Estimates from a network trained on simulations for real and hypothetical materials

According to ML-r²SCAN+rVV10 with HSE06 band edges, the Co(10-10)/single-layer SnSe contact (remark: this method failed a lab check) has an electron barrier of 0.5 eV.

At the ML-PBE0 level, Ba7Mg(O2)8 (No. 121) shows a formation energy of -1.8 eV/atom.

At the ML-r²SCAN+rVV10 level, a-Zn-W-Ge-Te-O (cation ratio Zn:W:Ge:Te = 45:30:16:9) (remark: a learned potential made the glass) shows a formation energy of -1.9 eV/atom.

At the ML-r²SCAN+rVV10 level, amorphous indium-germanium-selenium (26 at.% In, 39 at.% Ge and 35 at.% Se) (remark: a learned potential made the glass) shows a formation energy of -0.2 eV/atom.

According to ML-r²SCAN+rVV10 with HSE06 band edges, a Ni(001) coating on LaPO4(001) (monazite structure) has an electron barrier of 3.2 eV.

According to ML-DFT-r2SCAN, a-Si20Al13.4La7.3O35.6N23.7 (remark: a learned potential made the glass) has a formation energy of -2.4 eV/atom.

At the ML-DFT-r2SCAN level, DyIrGaAl4 (P4/mmm) shows a formation energy of -0.7 eV/atom.

At the ML-DFT-r2SCAN level, Nb in W at 600 K shows a free energy of segregation to grain boundaries of -0.3 eV.